Machine-learning estimates for possibly hypothetical materials

With an ML model of a dielectric-dependent hybrid with spin–orbit coupling, we obtain for the β-Al0.75In0.25GaO3/β-Al0.75Ga1.25O3 heterojunction, coherently strained to (−201)-oriented β-Al0.5In0.5GaO3 (remark: this method failed a lab check) a hole barrier from the first layer into the second layer of 0.1 eV.

Calculations on VB on AlGaN2(10-10) with ML-r2SCAN meta-GGA yield an interface energy of 2.8 J m-2.